Machine-learning estimates, not calculations

estimated hybrid DFT (HSE06) predicts that interstitial bromine diffusion in zinc blende CdTe (F-43m) (charge state -1) has a migration barrier of 0.84 eV. estimated hybrid DFT (HSE06) gives interstitial sulfur diffusion in orthorhombic YF3 (Pnma) (charge state -2) a migration barrier of 1.07 eV. ML-DFT (r2SCAN) gives arsenic-vacancy-assisted migration of arsenic-site chlorine in zinc blende AlAs (F-43m) (charge state -1) a migration barrier of 2.77 eV. estimated DFT (r2SCAN) predicts that carbon-vacancy-assisted migration of carbon-site niobium in 3C-SiC (F-43m) (charge state +4) has a migration barrier of 4.87 eV. ML-hybrid DFT (HSE06) gives interstitial tungsten diffusion in β-Ga2O3 (C2/m) (charge state +1) a migration barrier of 0.99 eV. ML-predicted DFT (r2SCAN) predicts that interstitial titanium diffusion in tetragonal ZrO2 (P42/nmc) (charge state +3) has a migration barrier of 2.2 eV. ML-estimated DFT (r2SCAN) gives interstitial tungsten diffusion in bixbyite Y2O3 (Ia-3) (charge state +1) a migration barrier of 1.89 eV. estimated DFT (r2SCAN) predicts that interstitial phosphorus diffusion in rutile TiO2 (P42/mnm) (charge state +3) has a migration barrier of 1.41 eV. surrogate DFT (r2SCAN) predicts that interstitial copper diffusion in wurtzite ZnO (P63mc) (charge state +2) has a migration barrier of 0.54 eV. ML-predicted DFT (r2SCAN) gives interstitial germanium diffusion in wurtzite BeO (P63mc) (charge state +2) a migration barrier of 1.72 eV. surrogate DFT (r2SCAN) gives arsenic-vacancy-assisted migration of arsenic-site carbon in zinc blende GaAs (F-43m) (charge state +2) a migration barrier of 2.33 eV. ML-estimated hybrid DFT (HSE06) gives interstitial germanium diffusion in zinc blende GaSb (F-43m) (charge state -2) a migration barrier of 0.98 eV.